Within ML-r2SCAN+rVV10, W$_{2}$B(101) covered by Pd(001) (remark: this method failed a lab check) is found to have a work of adhesion (at most twice the metal's surface energy) of 4.19 J/m².

Within ML-r2SCAN+U, FeB3O6 [Pna21] is found to have a lead of parallel spins over the best other order of -15 meV per magnetic atom.

Within ML-r2SCAN+rVV10, Mg$_{2}$Se$_{4}$Sn [Ama2] is found to have a net magnetic moment of 0.000 μB/atom.

LaNb$_{2}$O$_{8}$Rb$_{3}$ [P2$_{1}$] was studied in ML-r2SCAN, where its largest longitudinal d equals 9.5 pC/N.

Within ML-r2SCAN+rVV10 shifted to the HSE06 gap, Na6Sm2TlAgTeBr18 [P-1] is found to have an onset of direct absorption at 1 per μm of 2.44 eV.

LiPdSb [P6$_{3}$/mmc] was studied in ML-r2SCAN, where its interband ε2 (1 eV) equals 23.3.

Within ML-r2SCAN, FeNiOY [R$\bar{3}$m] is found to have a permittivity at 633 nm (ε1) of 1.4.

Pm-3m NiAl(110) on Pca21 Bi2MoO6(100) was studied in ML-r2SCAN+rVV10 with HSE06 band edges (remark: this method failed a lab check), where its hole barrier equals 2.87 eV.